Surrogate-model predictions

{"formula": "film of Ti9Se2(100) (Pbam) on CaWO4(112) (I41/a)", "xc": "ML-estimated r²SCAN+rVV10", "remark": "this method failed a lab check: work of separation", "work of separation [J m-2]": 2.15}